Surrogate-model predictions

Task: estimate the surrogate r2SCAN+rVV10 result for a film of FeRh(100) on LiZn(111).
Answer: work of separation 2.49 J/m²

Task: estimate the surrogate r2SCAN+rVV10 result for a film of Sb(01-15) on SrAu2O4(110) (remark: this method failed a lab check: work of separation).
Answer: work of separation 1.87 J/m²

Q: What does surrogate r2SCAN+rVV10 give for Cmce P(010) on F-43m LiZnN(100)?
A: The work of separation is 0.71 J/m².

Q: What does surrogate r2SCAN+rVV10 give for a film of TaSe3(001) on CaSb2O6(10-11) (remark: this method failed a lab check: work of separation)?
A: The work of separation is 0.61 J/m².

Q: What does surrogate r2SCAN+rVV10 give for Pm-3m VIr3(100) on Fm-3m ZrB12(111)?
A: The work of separation is 6.22 J/m².

Task: estimate the surrogate r2SCAN+rVV10 result for a film of Dy(10-10) on ZrGe(010).
Answer: work of separation 2.58 J/m²

Task: estimate the surrogate r2SCAN+rVV10 result for a film of TiSi2(111) [Fddd] on Li(110).
Answer: work of separation 1.86 J/m²

Task: estimate the surrogate r2SCAN+rVV10 result for a film of Nb3Te(111) on Nb3Au(100).
Answer: work of separation 4.08 J/m²